These calculated values have been blurred a little, so none is exact

| Formula | Space group | Case | Theory | ε(+2/+1) − Ev [eV] |
|---|---|---|---|---|
| 4H-silicon carbide | P6_3mc | O–P complex (O(C)–P(Si)) | approximate HSE | 0.37 |